{"compound": "Co2IrPt", "space_group": "P4/mmm", "method": "ML-DFT (r2SCAN)", "imaginary part of the interband dielectric function at 5 eV": 5.96}
{"compound": "MgZrGeAl", "space_group": "Pmmm", "method": "ML-DFT (r2SCAN)", "imaginary part of the interband dielectric function at 5 eV": 12.0}
{"compound": "LaAgAs", "space_group": "P6_3/mmc", "method": "ML-DFT (r2SCAN)", "magnetic moment per atom [μB/atom]": 0.007}
{"compound": "ReAu11Bi6Si12Te6", "space_group": "Pmm2", "method": "ML-DFT (r2SCAN)", "cohesive energy [eV/atom]": 3.58}
{"compound": "Bi3CoO6", "space_group": "P63/mcm", "method": "ML-r²SCAN+U+rVV10", "FM stabilisation energy against the most favourable competing order [meV per magnetic atom]": -7}
{"compound": "BaSnCl6", "space_group": "R-3m", "method": "ML-r²SCAN shifted to the HSE06 gap", "Abbe no.": 32.7}
{"compound": "Ag2CdSiO3Se", "space_group": "Cm", "method": "ML-DFT (r2SCAN)", "non-SOC r2SCAN band gap [eV]": 0.77}
{"compound": "GeTe8Po7O32", "space_group": "P1", "method": "ML-hybrid DFT (HSE06)", "V/N [Å³/atom]": 15.1}